| formula | theory | remark | result |
|---|---|---|---|
| film of amorphous B2Ba2O5 on Si | ML-r²SCAN with hybrid band edges | a learned potential made the glass; this method failed a lab check | conduction-band offset ΔE_c (B2Ba2O5 relative to Si) 1.69 eV |
| film of amorphous Si0.8Ge0.2Te2 on GaSb | ML-r²SCAN with hybrid band edges | a learned potential made the glass; this method failed a lab check | conduction-band offset ΔE_c (Si0.8Ge0.2Te2 relative to GaSb) 1.27 eV |
| film of amorphous B0.7La0.3O1.09N0.27 on InGaAs2 | ML-r²SCAN with hybrid band edges | a learned potential made the glass; this method failed a lab check | conduction-band offset ΔE_c (B0.7La0.3O1.09N0.27 relative to InGaAs2) 3.55 eV |
| film of amorphous Sc0.8Y0.2O1.5 on ML WS2 | ML-r²SCAN with hybrid band edges | a learned potential made the glass; this method failed a lab check | conduction-band offset ΔE_c (Sc0.8Y0.2O1.5 relative to WS2) 2.66 eV |